Surrogate-model predictions for possibly hypothetical materials (not calculations).

## amorphous Sb21Ga29S50
ML-DFT-HSE06 results
remark: a learned potential made the glass
estimated gap without tail states: 2.1 eV

## amorphous Si75Ta25 oxide
ML-r²SCAN+rVV10 results
remark: a learned potential made the glass
density (d): 3.6 g cm⁻³

## orthorhombic MnCrO4 (manganese chromate) [Cmcm], (110) face, from the bulk band edges
ML-DFT-HSE06 results
E_vac − E_VBM: 8.4 eV

## crystalline V3TaN4/amorphous Al2O3, interfacial oxygen 2 nm⁻²
ML-DFT-r2SCAN results
remark: a learned potential made the glass; this method failed a lab check
WF_eff: 4.3 eV

## Ca5Sc4Ge10 [Amm2]
ML-DFT-r2SCAN results
estimated band gap: 0.0 eV

## orthorhombic SrSi2SnTe4(010) [C222_1]
ML-r²SCAN+rVV10 results
surface energy γ: 0.4 J/m^2

## AlCu3Ge6O14 [C2221]
ML-r²SCAN+U results
estimated band gap: 1.4 eV

## TlAg47S24 [P2/m]
ML-DFT-r2SCAN results
r2SCAN-calculated ε_inf: 8

## Sc2VC2 [P-3m1]
ML-DFT-r2SCAN results
estimated band gap: 0.0 eV

## glassy tin gallium indium oxide (Sn0.49Ga0.38In0.13O1.745)
ML-r²SCAN+rVV10 results
remark: a learned potential made the glass
density (d): 6.2 g cm⁻³

## monoclinic SrHfTe3 [C2]
ML-r²SCAN+rVV10 results
electron effective mass: 0.5 m_0

## Pd (palladium), isolated Cu impurity
ML-DFT-r2SCAN results
E_sol relative to the pure solute element: -0.2 eV

## amorphous Ge30Si12Se37Te21
ML-r²SCAN+D3 results
remark: a learned potential made the glass
formation energy E_f: -0.1 eV/atom

## rhombohedral Zr3Hg2C2(10-11) [R-3m]
ML-DFT-r2SCAN results
WF: 3.6 eV

## amorphous Zr50Al40Ge10 oxide
ML-r²SCAN+rVV10 results
remark: a learned potential made the glass
density (d): 4.6 g cm⁻³

## tetragonal ordered SeGa0.5Al3.5 [P-4m2]
ML-DFT-r2SCAN results
formation energy: -0.2 eV/atom

## glassy Zr–Se (36 at.% Zr and 64 at.% Se)
ML-r²SCAN+rVV10 results
remark: a learned potential made the glass
E-modulus: 50 GPa

## AgSbO3/SrHfxTi1−xO3 (x = 0.25) heterostructure on a (001) La0.5Bi0.5Al0.25In0.75O3 substrate
an ML model of a dielectric-dependent hybrid with spin–orbit coupling results
remark: this method failed a lab check
CBO (SrHf0.25Ti0.75O3 relative to AgSbO3): 2.1 eV

## AgCoSe2 [I-42d]
ML-DFT-r2SCAN results
average LTC at 300 K excluding isotope scattering, from r2SCAN Boltzmann transport calculations: 1.1 W m-1 K-1

## triclinic Nb2As4O15 [P-1]
ML-DFT-r2SCAN results
formation energy: -1.8 eV/atom

## amorphous Ga20As13Se67
ML-r²SCAN with HSE06's shift results
remark: a learned potential made the glass; this method failed a lab check
estimated optical band gap Eg from the Tauc plot: 1.5 eV

## amorphous SiO2/HfO2 with an oxide layer of 75% Sr and 25% Be
ML-DFT-r2SCAN results
remark: a learned potential made the glass; this method failed a lab check; the HfO2 is largely crystalline
threshold voltage shift: -0.96 V

## 1L-WSe2 supported on Fe (110)
ML-r²SCAN+rVV10 results
ideal work of separation (unrelaxed): 1.2 J/m^2

## tetragonal Ra2Zn3P2O2(101) [I4/mmm], from the bulk band edges
ML-DFT-HSE06 results
E_vac − E_VBM: 3.9 eV